According to ML-r2SCAN, BiMg2ZrO6 (space group R3) has an in-plane (ab) hole effective mass of 6.5 m0.